Calculated results with some random noise added

At the approximate HSE06 level, the (C_O + Sr_Hf) complex in m-HfO2 (remark: C_O–Sr_Hf(+4) may not be converged) shows a transition level (2+/4+) above Ev of 2.96 eV.
At the approximate HSE06 level, the (F_N + P_N) complex in gallium nitride GaN shows an Eb for (F_N-P_N)^0 from F_N^0 + P_N^0 (positive means attraction) of 1.05 eV.